ML-r2SCAN predicts that PbBiAlTiO6 in P42/m has a hole effective mass of 1.45 m₀.

ML-r2SCAN predicts that monoclinic intermetallic Ba<sub>8</sub>PdTi<sub>2</sub>Zn in P2/m has an E<sub>form</sub> of -0.02 eV per atom.

ML-r2SCAN gives the (001) face of tetragonal rhenium vanadium germanide (ReVGe) in P4/nmm a workfunction of 4.55 eV.

ML-r2SCAN with HSE06 band edges predicts that tungsten incorporated on the vanadium sublattice in monoclinic zinc pyrovanadate (Zn<sub>2</sub>V<sub>2</sub>O<sub>7</sub>) in C2/c (remark: further charges may be stable) has a (+1/0) CTL above the VBM of 3.10 eV.

ML-r2SCAN gives hexagonal Sr<sub>6</sub>Gd<sub>2</sub>Mg<sub>2</sub>V<sub>18</sub>Ge<sub>9</sub> in P6<sub>3</sub>/mmc a ħω_p of 1.72 eV.

ML-r2SCAN+U gives rhombohedral BaCo<sub>2</sub>GeO<sub>6</sub> in R-3c an average electron effective mass of 2.76 m₀.

ML-HSE06 predicts that Sr3As4S9 in Pna21 has a high-frequency dielectric constant of 6.11.

ML-r2SCAN gives Cl in the Au matrix (T = 500 K) an intergranular segregation free energy of -0.55 eV.

ML-HSE06 with spin–orbit coupling predicts that In0.25Ga0.75As/AlAs0.25Sb0.75 on GaAs(001) (remark: this method failed a lab check) has a barrier height for electrons going from In<sub>0.25</sub>Ga<sub>0.75</sub>As to AlAs<sub>0.25</sub>Sb<sub>0.75</sub> of 0.25 eV.

ML-r2SCAN predicts that cubic yttrium palladium oxide (Y<sub>2</sub>Pd<sub>2</sub>O<sub>7</sub>) in Fd-3m has a hole effective mass of 2.19 m₀.

ML-r2SCAN+U predicts that trigonal strontium manganese hafnium oxide (Sr<sub>3</sub>MnHf<sub>2</sub>O<sub>9</sub>) in P-3m1 has a bulk modulus K of 179 GPa.

ML-r2SCAN+rVV10 predicts that the (001) face of monoclinic iron indium selenide (Fe<sub>8</sub>In<sub>6</sub>Se<sub>11</sub>) in Cm has a surface formation energy of 0.31 J m-2.

ML-r2SCAN gives monoclinic Ca2La4PdPtO12 in #14 (300 K) an isotopically pure κ<sub>ph</sub> of 2.82 W/mK.

ML-r2SCAN+rVV10 predicts that monoclinic Cu<sub>2</sub>PSe<sub>2</sub>O in C2/m has a hole effective mass of 0.87 m₀.

ML-r2SCAN predicts that monoclinic intermetallic Mn<sub>7</sub>PtBe<sub>2</sub>Ga<sub>6</sub> in Pm has an E<sub>form</sub> of -0.24 eV per atom.

ML-r2SCAN+rVV10 with HSE06 band edges gives I4/mcm KN3(100) on Amm2 BaTiO3(100) a barrier height for holes going from KN<sub>3</sub> to BaTiO<sub>3</sub> of 0.67 eV.

ML-r2SCAN+rVV10 gives NdZn(111) on top of BeSe(111)A (remark: this method failed a lab check) an ideal work of separation (W<sub>sep</sub>) of 1.63 J m-2.

ML-r2SCAN+rVV10 gives rhombohedral intermetallic FrK<sub>2</sub>Ag<sub>3</sub>Bi<sub>2</sub> in R-3m (remark: without LO-TO splitting) a highest phonon wavenumber at q = 0 (without LO–TO splitting) of 178 cm⁻¹.

ML-r2SCAN with HSE06 band edges predicts that VB2 on InGaAs2(110) (remark: this method failed a lab check) has a barrier height Φ<sub>Bn</sub> of -0.23 eV.

ML-HSE06 predicts that orthorhombic FrCs<sub>2</sub>Cu<sub>2</sub>I<sub>2</sub>Cl<sub>5</sub> in Fmmm has an estimated band gap of 0.94 eV.

an ML model of a dielectric-dependent hybrid with spin–orbit coupling predicts that NaSbO3/CaSn0.5Ge0.5O3 on NaSbO3(001) (remark: this method failed a lab check) has a barrier height for electrons going from NaSbO<sub>3</sub> to CaSn<sub>0.5</sub>Ge<sub>0.5</sub>O<sub>3</sub> of 1.43 eV.

an ML model of a dielectric-dependent hybrid with spin–orbit coupling gives BaZr<sub>x</sub>Sn<sub>1−x</sub>O<sub>3</sub> (x = 0.5)/K<sub>x</sub>Na<sub>1−x</sub>TaO<sub>3</sub> (x = 0.5), pseudomorphic on SrTiO<sub>3</sub>(001) (remark: this method failed a lab check) a barrier height for electrons going from BaZr<sub>0.5</sub>Sn<sub>0.5</sub>O<sub>3</sub> to K<sub>0.5</sub>Na<sub>0.5</sub>TaO<sub>3</sub> of -2.59 eV.

ML-r2SCAN+rVV10 gives monoclinic yttrium indium sulfide (YInS<sub>2</sub>) in P2/m a bulk modulus K of 35.6 GPa.

ML-r2SCAN predicts that monoclinic P<sub>2</sub>PtW<sub>3</sub> in Pm has a direction-averaged coefficient of linear thermal expansion (CLTE) at 300 K of 6.5 ppm/°C.

ML-PBEsol+U predicts that KRb3Ba4Fe2Nb6O24 in R3m has a total (electronic + ionic) dielectric constant of 127.

ML-r2SCAN predicts that orthorhombic intermetallic PrMnNi<sub>4</sub> (151) in Cmmm has a workfunction of 3.64 eV.

ML-r2SCAN gives Zr<sub>5</sub>Ge<sub>3</sub>/AlGaAs<sub>2</sub>(001) an interface energy E<sub>int</sub> of 0.23 J m-2.

ML-r2SCAN+rVV10 gives amorphous Si89Ca11 oxynitride with 64% N (remark: a learned potential made the glass) a material density of 2.86 g cm⁻³.

ML-RPBE gives orthorhombic Y<sub>3</sub>CSb (130) in Cmcm an O adsorption energy (RPBE) of -3.03 eV.

ML-r2SCAN gives monoclinic Ra<sub>2</sub>SrCu<sub>3</sub>Ru<sub>3</sub>O<sub>15</sub> in C2/c an E<sub>form</sub> of -1.52 eV per atom.

ML-r2SCAN gives orthorhombic intermetallic Sr<sub>12</sub>Ca<sub>8</sub>PtAu<sub>3</sub> (100) in Immm a workfunction of 2.64 eV.

an ML model of a dielectric-dependent hybrid with spin–orbit coupling gives Na<sub>x</sub>Ag<sub>1−x</sub>TaO<sub>3</sub> (x = 0.5)/K<sub>x</sub>Na<sub>1−x</sub>TaO<sub>3</sub> (x = 0.5), pseudomorphic on PbSn<sub>0.5</sub>Ti<sub>0.5</sub>O<sub>3</sub>(001) (remark: this method failed a lab check) a barrier height for electrons going from Na<sub>0.5</sub>Ag<sub>0.5</sub>TaO<sub>3</sub> to K<sub>0.5</sub>Na<sub>0.5</sub>TaO<sub>3</sub> of -0.17 eV.